ML estimates for possibly hypothetical materials

formula; space group; case; theory; remark; result
Mg₂HgGa₃; Cmcm; -; ML-r2SCAN; -; figure of merit ρλ along the optimal transport axis 10.7 ×10⁻¹⁶ Ω m²
La₂GeBr₂; P-3m1; -; ML-r2SCAN+rVV10 shifted to the HSE06 gap; -; direct absorption onset at α = 10 μm⁻¹ 0.98 eV
CaMg5Si3; P-3m1; -; ML-r2SCAN; -; imaginary part of the interband dielectric function at 0.5 eV 0.302
Pd4Al5Zn; P4/mmm; -; ML-r2SCAN; -; mean imaginary dielectric constant ε₂ due to interband transitions at wavelengths of 800 to 2500 nm 31.5
Lu2Ni(SO4)2(TeO3)2; P-1; -; ML-r2SCAN+U; -; specific isochoric heat capacity c_v at T = 298 K 0.390 J/g·K
Fe₉Rh₁₀N₃; R-3m; -; ML-r2SCAN; -; E(lowest non-FM order) − E(FM) 21 meV per magnetic atom
C₂₈H₂₈CuN₂O₈; P-1; -; ML-r2SCAN+rVV10; -; spacing of the two lowest conduction bands in the spin channel of the CBM 0.73 eV
SrBi₃Fe₃SnO₁₂; R3; -; ML-r2SCAN+U and HSE06; -; maximum longitudinal piezoelectric strain coefficient 64.0 pC/N
Cs₃VSe₂S₂; Pca2₁; -; ML-r2SCAN+rVV10 and r2SCAN; -; highest polar longitudinal optical phonon frequency 477 cm⁻¹
Ga5As3S3; Pmm2; S vacancy, in the growth that favours it most; ML-r2SCAN with HSE06 band edges; further charges may be stable; energy of formation for net charge -1 with the electron chemical potential at the VBM 2.58 eV
NiSbTe; P213; -; ML-r2SCAN; -; imaginary part of the interband dielectric function at 0.75 eV 33.2
La₅Al₁₁Fe₄Pb₃; I4mm; -; ML-r2SCAN; -; cell volume per atom 21.4 Å³ per atom